{"compound": "orthorhombic V2Mo2Cr", "space_group": "Cmcm", "method": "ML-DFT-r2SCAN", "shear modulus μ [GPa]": 88}
{"compound": "trigonal Li4ThTe4", "space_group": "P-3m1", "method": "ML-DFT-r2SCAN", "shear modulus μ [GPa]": 9.5}
{"compound": "orthorhombic Ba4Sn2SbMoO4", "space_group": "Cmcm", "method": "ML-r2SCAN+rVV10", "shear modulus μ [GPa]": 29.1}
{"compound": "orthorhombic LaY2Ti3Ge3", "space_group": "Amm2", "method": "ML-DFT-r2SCAN", "shear modulus μ [GPa]": 55}